ML-r²SCAN+rVV10 with HSE06 band edges gives GeSe(001) covered by HfGeO<sub>4</sub>(001) a valence band offset ΔE<sub>v</sub> (positive if lower in GeSe) of -3.8 eV. ML-r²SCAN+rVV10 with HSE06 band edges predicts that Pbcn AlTaO4(010) on F-43m AlAs(110), fit 2 has a valence band offset ΔE<sub>v</sub> (positive if lower in AlAs) of -3.3 eV.